Surrogate-model predictions

1. P4/ncc Sr3SiO5(100) on P212121 ZnO2H2(001): ML-r2SCAN+rVV10 W$_{sep}$ 0.96 J/m²
2. tetragonal TaMoN(001)/trigonal magnesium iodide (0001) interface: ML-r2SCAN+rVV10 (remark: this method failed a lab check: work of separation) W$_{sep}$ 0.39 J/m²
3. pyrite-type palladium diarsenide (110)/hexagonal Ti$_{3}$Se$_{4}$(10$\bar{1}$0) interface: ML-r2SCAN+rVV10 W$_{sep}$ 1.36 J/m²
4. beryllium(0001) on C49-structured titanium disilicide (111): ML-r2SCAN+rVV10 (remark: this method has passed no lab check, and failed one on pairs that react) W$_{sep}$ 2.09 J/m²
5. Zn(0001) on Ta2O5(100) (B-type pentoxide structure): ML-r2SCAN+rVV10 (remark: this method failed a lab check: a work of adhesion's change between two substrates) W$_{sep}$ 0.45 J/m²
6. B2 SmRh(110)/rhombohedral aluminum fluoride (01$\bar{1}$2) interface: ML-r2SCAN+rVV10 (remark: this method failed a lab check: work of separation) W$_{sep}$ 1.09 J/m²
7. vanadium(110) on ε-TaN-structured tantalum nitride (11$\bar{2}$0): ML-r2SCAN+rVV10 (remark: this method has passed no lab check, and failed one on pairs that react) W$_{sep}$ 4.7 J/m²
8. cubic hafnium dodecaboride (110)/orthorhombic germanium monosulfide (001) interface: ML-r2SCAN+rVV10 (remark: this method failed a lab check: work of separation) W$_{sep}$ 1.33 J/m²